## GaSb0.75P0.25/Ga0.8125In0.1875Sb heterojunction on a (001) InAs substrate
ML-HSE06 with spin–orbit coupling results
remark: this method failed a lab check
conduction band discontinuity ΔE_c (positive if higher in In0.1875Ga0.8125Sb): 0.11 eV